These notes report only estimates from a machine-learned model of what the named methods would give, not calculations or measurements. Some random noise has been added.

Property: binding energy (positive if they attract) (between neutral defects); system: the Zn(Ge)-Crᵢ associate in Ge (germanium); ML-predicted HSE value: 1.8 eV.
ML-predicted r²SCAN segregation energy (final minus initial energy as the dopant leaves the semiconductor interior for the best interface site) for the Hf interstitial at the interface of Si(001) with an overlayer of V3B2 (remark: an idealized interface): -2.63 eV.
Within ML-predicted HSE, the complex binding energy for neutral defects (positive if bound) for the lithium-tantalum pair (Li_Al–Ta_i) in theta-alumina comes to 10.4 eV.
This section concerns the Co interstitial next to N substituting for Te (Co_i–N_Te) in TeZn, whose binding energy (positive if they attract) (between neutral defects) in ML-predicted HSE is 2.03 eV.
The relaxed work of separation (cost per unit area of detaching the film, with the impurity on the more favourable face) obtained with ML-predicted r²SCAN for the Ta(110)/TiSi2(010) (C54 structure) interface after the addition of 10.3 Cl atoms per square nanometre (remark: not checked against measurements) is 0.0 J/m2.
With the ML-predicted r²SCAN functional, the segregation energy for one vanadium atom in an interstitial position at the interface of La5Si3 (relaxed from COD 1531377) on Si(001) (remark: an idealized interface) works out to about -1.7 eV.
In the ML-predicted HSE description of the vacancy-Sb pair (VN–SbAl) in 2H-AlN, the binding energy of the complex (neutral defects, > 0 is attractive) is about 2.74 eV.
If ML-predicted r²SCAN is used for a film of Cu(111) on SnO2(101) (rutile type) with B impurities at 4.9e14 cm⁻² at the interface (remark: not checked against measurements), the resulting work of separation (relaxed separated slabs minus the joined interface, per unit area, with the impurity on its preferred side) is 0.1 J/m2.
Entry for Bi(0001) bonded to Mo-terminated SrMoO3(001) (cubic perovskite type) with 6.4 atoms/nm² of Si in between (remark: this method has passed no lab check, and failed one on pairs that react): ML-predicted r²SCAN+rVV10 relaxed separation work = 0.9 J/m2.
